Estimates for ideal, clean interfaces

Crystal; Functional; Remark; Ideal work of separation [J/m^2]
I-4 Ni3P(100) on P4/mmm NbIr(110); surrogate r2SCAN+rVV10; -; 4.46
film of tetragonal CoPt (001) on D03 LaMg3 (100); surrogate r2SCAN+rVV10; -; 3.44
film of hexagonal Zn (0001) on hexagonal Tm (0001); surrogate r2SCAN+rVV10; -; 2.57
film of hexagonal ZrNi3 (0001) on hexagonal Ta5N6 (0001); surrogate r2SCAN+rVV10; -; 3.58
Fm-3m CoSi2(110) on Fm-3m Pd(111); surrogate r2SCAN+rVV10; -; 4.4
I4/mcm CuAl2(101) on Fm-3m PbTe(111); surrogate r2SCAN+rVV10; this method failed a lab check: work of separation; 0.74
Pd (001)/VSi2 (0001); surrogate r2SCAN+rVV10; this method has passed no lab check, and failed one on pairs that react; 4.54
Fm-3m InTe(111) on P-3m1 ThCu2P2(10-11); surrogate r2SCAN+rVV10; this method failed a lab check: work of separation; 0.71
film of orthorhombic TiSi (001) on hexagonal Nb2GaC (0001); surrogate r2SCAN+rVV10; -; 4.04
film of C15 YNi2 (100) on pyrochlore Gd2Ti2O7 (100); surrogate r2SCAN+rVV10; this method failed a lab check: work of separation; 2.73
film of hexagonal Hf (0001) on foordite SnNb2O6 (100); surrogate r2SCAN+rVV10; this method failed a lab check: work of separation; 2.04
F-43m CdTe(110) on Pnma GeSe(001); surrogate r2SCAN+rVV10; -; 0.22
P63/mmc Pm(0001) on Pm-3n Nb3Te(111); surrogate r2SCAN+rVV10; -; 2.88
film of fcc Pt (110) on orthorhombic CrB (010); surrogate r2SCAN+rVV10; -; 5.04
film of hexagonal LiPd (0001) on fcc Pt (100); surrogate r2SCAN+rVV10; -; 4.18
film of monoclinic ZrTe3 (10-1) on zinc-blende BeTe (110); surrogate r2SCAN+rVV10; this method failed a lab check: work of separation; 0.41
I4/mcm W2B(101) on I41/amd CaCrO4(101); surrogate r2SCAN+rVV10; this method failed a lab check: work of separation; 2.14
film of hcp Os (0001) on tetragonal Nb5Si3 (100); surrogate r2SCAN+rVV10; -; 5.07
film of hexagonal SrAg5 (11-21) on hexagonal Nb3Se4 (10-10); surrogate r2SCAN+rVV10; -; 1.21
I4/mmm Y2BiO2(101) on I4/mmm TiGa3(101); surrogate r2SCAN+rVV10; -; 1.46
film of antiperovskite Ti3InN (100) on orthorhombic AlGaN2 (100) [wurtzite (11-20)]; surrogate r2SCAN+rVV10; this method failed a lab check: work of separation; 2.51
Fe (110)/Si-terminated Ti3SiC2 (0001); surrogate r2SCAN+rVV10; this method has passed no lab check, and failed one on pairs that react; 4.47
La(111) on Si-ended Mo5Si3(110) (W5Si3 structure); surrogate r2SCAN+rVV10; this method has passed no lab check, and failed one on pairs that react; 2.72
film of NaCl-type ThGe (100) on orthorhombic Ru4Si3 (001); surrogate r2SCAN+rVV10; -; 2.78
Fm-3m CaO(100) on P-4m2 Si3Ge(110) [diamond structure (100)]; surrogate r2SCAN+rVV10; -; 1.22
film of cubic LaRh2 (111) on cubic Pd3Sn (111); surrogate r2SCAN+rVV10; -; 2.71
C2/c Cu6Sn5(001) on Pm-3m TbMg(110); surrogate r2SCAN+rVV10; -; 2.23
film of hexagonal Nb2GaC (0001) on rhombohedral KLaTe2 (0001); surrogate r2SCAN+rVV10; this method failed a lab check: work of separation; 0.35
Cu3Au (111)/MoB (110); surrogate r2SCAN+rVV10; this method has passed no lab check, and failed one on pairs that react; 3.04
film of cubic CsCl (100) on cubic ZnAl2O4 (100); surrogate r2SCAN+rVV10; -; 1.24
film of cubic GaN (111)B on antifluorite Li2O (111); surrogate r2SCAN+rVV10; -; 1.9
film of rhombohedral Ba2BiSbO6 (10-14) on cubic BaF2 (110); surrogate r2SCAN+rVV10; -; 0.62